Surrogate-model predictions

Cu(100) covered by VTc(111)
functional: ML-predicted r2SCAN+rVV10
work of separation: 3.54 J/m²

Ge(110) covered by CoGe2(111)
functional: ML-predicted r2SCAN+rVV10
remark: this method failed a lab check: work of separation
work of separation: 1.71 J/m²

KMgF3(100) covered by YSb(100)
functional: ML-predicted r2SCAN+rVV10
remark: this method failed a lab check: work of separation
work of separation: 0.48 J/m²

TlI(010) covered by cubic ZrO2(111)
functional: ML-predicted r2SCAN+rVV10
work of separation: 0.29 J/m²